Task: estimate the ML-r2SCAN result for TaCd₂ (P6/mmm).
Answer: magnetic moment 0.00 Bohr magnetons per atom

Task: estimate the ML-r2SCAN result for Pt₂SnH (P4/nmm).
Answer: E_coh per atom 4.5 eV per atom

Task: estimate the ML-r2SCAN with HSE06 band edges result for Co_Mg in MgB₂C₂ (Cmce) (in the growth that favours it most) (remark: further charges may be stable).
Answer: defect formation energy at the valence band maximum (q = -1) 3.2 eV

Q: What does ML-r2SCAN with HSE06 band edges give for V_As in zinc germanium arsenide (I4̄2d) (in the growth that favours it most) (remark: further charges may be stable)?
A: The defect formation energy at the valence band maximum (q = -1) is 2.2 eV.